Approximate values: calculated results with some random noise added.

What does approximate r²SCAN give for the energy to transfer the dopant from the AlAs interior to the interface of Al- or Ga-site B at the AlAs-on-GaAs(001) interface (incorporated dose: 0.78x10^14 at/cm2)? -0.18 eV.
The energy to transfer the dopant from the GaAs interior to the interface that approximate r²SCAN assigns to Al- or Ga-site Ge at the Al0.5Ga0.5As-on-GaAs(001) interface (incorporated dose: 0.78x10^14 at/cm2) is about -0.1 eV.
The predicted E_seg (from bulk Si) for Al_Ge or Al_Si at the Ge/Si(001) interface (incorporated dose: 0.84x10^14 at/cm2), using approximate r²SCAN, is -0.61 eV.
Estimated energy to transfer the dopant from the Si0.75Ge0.25 interior to the interface for a substitutional Sb impurity (Ge or Si site) at the Si0.75Ge0.25-on-Si(001) interface (incorporated dose: 1.69x10^14 at/cm2) (remark: the alloy is an ordered stand-in) (approximate r²SCAN): 0.04 eV.
Note that the approximate HSE06 E_seg (from bulk Ge) for N in place of Ge or Si at the interface of Ge on Si0.25Ge0.75(001) (1.59×10¹⁴ per cm²) (remark: another sort of site lies lower; the alloy is an ordered stand-in) is -0.16 eV.
Method: approximate r²SCAN; property: E_seg (from bulk Si); structure: a substitutional S impurity (Ge or Si site) at the Si0.75Ge0.25-on-Si(001) interface (incorporated dose: 1.69x10^14 at/cm2) (remark: the alloy is an ordered stand-in); value: -0.11 eV.
With the approximate r²SCAN functional, the energy to transfer the dopant from the In0.25Ga0.75As interior to the interface for the fluorine interstitial at the interface between In0.25Ga0.75As and the GaAs(001) substrate (incorporated dose: 0.78x10^14 at/cm2) works out to about -0.09 eV.
Approximate HSE06 predicts the E_seg (from bulk Ge) for Se in place of Ge at the interface of GaAs on Ge(001) (1.55×10¹⁴ per cm²) to be about -0.49 eV.
The energy to transfer the dopant from the GaAs interior to the interface that approximate r²SCAN assigns to Ga- or In-site Sn at the In0.5Ga0.5P-on-GaAs(001) interface (incorporated dose: 0.78x10^14 at/cm2) is about 0.0 eV.
